formula	theory	n-SBH [eV]
Pb (001) on top of BaF2 (111) (fluorite type)	ML-r²SCAN+rVV10 with HSE06 band edges	3.50
Ag (111) on top of Sb2O3 (100) (valentinite type)	ML-r²SCAN+rVV10 with HSE06 band edges	1.05
Cd (0001) on top of Li2CO3 (001) (zabuyelite type)	ML-r²SCAN+rVV10 with HSE06 band edges	3.38
Os(0001) on ZnO(10−10) (wurtzite structure)	ML-r²SCAN+rVV10 with HSE06 band edges	0.28
Cu3Au (111) on top of CeO2 (110) (fluorite type)	ML-r²SCAN+rVV10 with HSE06 band edges	0.99
CoAl (110) on top of SrF2 (110) (fluorite type)	ML-r²SCAN+rVV10 with HSE06 band edges	3.42
V (110) on top of Li2O (110) (antifluorite type)	ML-r²SCAN+rVV10 with HSE06 band edges	2.40
Cu3Au (111) on top of ZnTiO3 (10−14) (ilmenite type)	ML-r²SCAN+rVV10 with HSE06 band edges	1.46